All values below are estimates from a machine-learned model of what the named method would give, not calculations or measurements. Some random noise has been added.

Question: For magnesium(0001) bonded to scandium oxide (110) (bixbyite structure) with 13.2 Ti atoms per square nanometre in between (remark: not checked against measurements), what is the relaxed interfacial work of separation in ML-r2SCAN meta-GGA? Answer: 2.2 J/m2.
If ML-r2SCAN+rVV10 is used for the molybdenum(110)/SrO-terminated strontium titanate (001) (cubic perovskite structure) boundary decorated with 6.6 B atoms per square nanometre (remark: this method failed a lab check: a work of adhesion's change between two substrates), the resulting interfacial work of separation is 1.8 J/m2.
ML-r2SCAN meta-GGA predicts the relaxed work of separation (impurity left on the energetically preferred surface) for the interface between gold(111) and tungsten monoboride (112) (α-MoB structure) containing 6.9 atoms of H per square nanometre (remark: not checked against measurements) to be about 1.12 J/m2.
[ML-r2SCAN+rVV10] The relaxed work of separation (cost per unit area of detaching the film, with the impurity on the more favourable face) for an overlayer of thallium(0001) on disilicon dinitride oxide (110) (sinoite structure) with a sheet density of 1.4e15 S atoms per cm² at the buried interface (remark: this method failed its lab check) is 0.88 J/m2.
For a layer of silver(111) on a substrate of molybdenum monoboride (112) (α-MoB structure) with a sheet density of 5.2e14 N atoms per cm² sandwiched between them (remark: this method has passed no lab check, and failed one on pairs that react), ML-r2SCAN+rVV10 gives the relaxed work of adhesion as 1.5 J/m2.
In ML-r2SCAN+rVV10, the relaxed work of separation (impurity left on the energetically preferred surface) associated with pentamolybdenum trisilicide (101) (W5Si3 structure) covered first with 13.5 atoms of C per square nanometre and then with nickel monoaluminide (110) (remark: this method has passed no lab check, and failed one on pairs that react) is 2.7 J/m2.
In the ML-r2SCAN+rVV10 description of indium(101) in contact with Sr-terminated SrVO3(001) (cubic perovskite structure) across an interface containing C at 0.38 monolayer coverage (remark: this method has passed no lab check, and failed one on pairs that react), the impurity-modified work of separation is 0.2 J/m2.
If you need the relaxed film-substrate work of separation for the antimony(0001)/Hf-terminated hafnium diboride (0001) (aluminium diboride structure) boundary decorated with Cr at a dose of 4.9e14 cm^-2 (remark: this method has passed no lab check, and failed one on pairs that react), ML-r2SCAN+rVV10 gives about 2.7 J/m2.
Within the ML-r2SCAN meta-GGA approximation, the work of separation for the rhenium(0001)-on-hafnium oxide (101) (tetragonal zirconia structure) interface carrying P impurities at 1.1e15 cm⁻² (remark: not checked against measurements) takes the value 0.7 J/m2.
This section concerns the bismuth(0001)/molybdenum dioxide (-101) (tugarinovite structure) interface after the addition of F at 2.25 monolayer coverage (remark: not checked against measurements), whose relaxed work of adhesion in ML-r2SCAN meta-GGA is 0.6 J/m2.
We consider niobium(110) bonded to lanthanum oxide (0001) (A-type sesquioxide structure) with an amount of H equivalent to 1/4 ML in between (remark: not checked against measurements), for which the ML-r2SCAN meta-GGA relaxed separation work (lower of the values for leaving the impurity on the film or on the substrate) is about 1.2 J/m2.
Method: ML-r2SCAN+rVV10; property: impurity-modified work of separation; structure: silver(111) deposited over 1.3e15 atoms/cm² of O on titanium nitride (001) (rock salt structure) (remark: this method has passed no lab check, and failed one on pairs that react); value: about 1.1 J/m2.
For an overlayer of palladium(001) on zinc oxide (10-10) (wurtzite structure) with 1.3e15 Mn atoms per square centimetre at the buried interface (remark: not checked against measurements), ML-r2SCAN meta-GGA gives the film-substrate work of separation (including relaxation, with the impurity remaining on the surface where it is more stable) as 2.30 J/m2.
ML-r2SCAN+rVV10 puts the work of adhesion (energy per area to part the interface into relaxed surfaces, leaving the impurity where the energy is lower) for lanthanum(111) on B-terminated zirconium diboride (0001) (aluminium diboride structure) with O at 9.0 atoms per nm² trapped beneath the film (remark: this method has passed no lab check, and failed one on pairs that react) at about 0.7 J/m2.
As for nickel(001) on yttrium orthosilicate (-111) (X2 oxyorthosilicate structure) with B at an areal density of 7.9 nm^-2 where the two meet (remark: this method failed a lab check: a work of adhesion's change between two substrates), the relaxed film-substrate work of separation with ML-r2SCAN+rVV10 comes out at 1.8 J/m2.
Estimated relaxed interfacial work of separation for strontium orthotitanate (001) (K2NiF4 structure) covered first with 5.8e14 atoms/cm² of F and then with antimony(0001) (remark: not checked against measurements) (ML-r2SCAN meta-GGA): 0.6 J/m2.
The ML-r2SCAN meta-GGA functional places the relaxed interfacial work of separation for chromium(110) on niobium monoxide (110) (niobium monoxide structure) with a sheet density of 1.3e15 H atoms per cm² trapped beneath the film (remark: not checked against measurements) at 2.6 J/m2.
